Properties predicted by machine learning for possibly hypothetical materials (not first-principles results):

With ML-r²SCAN, we obtain for CeAsSe (Pnma) an estimated bandgap of 0.0 eV.
Calculations on MgIn4Ga4B2C (P-3m1) with ML-r²SCAN yield an estimated bandgap of 0.0 eV.
Calculations on MnGa2CO8 (Cmmm) with ML-r2SCAN+U yield an estimated bandgap of 0.1 eV.
With ML-r²SCAN, we obtain for intermetallic Ca₂Ga₃Sn₃ (I4/mmm) an estimated bandgap of 0.0 eV.
Calculations on C₁₂H₁₁PO₃ (P-1) with ML-r2SCAN+rVV10 yield an estimated bandgap of 3.4 eV.
Calculations on BaMo₃S₆ (barium molybdenum sulfide) (Amm2) with ML-r2SCAN+rVV10 yield an estimated bandgap of 0.9 eV.
With ML-r²SCAN, we obtain for KNd(SO₄)₂ (P-1) (remark: 4f levels left out) an estimated bandgap of 6.3 eV.
With ML-r²SCAN, we obtain for intermetallic CaTm₂Ni₃Pt₆ (R-3m) (remark: 4f levels left out) an estimated bandgap of 0.0 eV.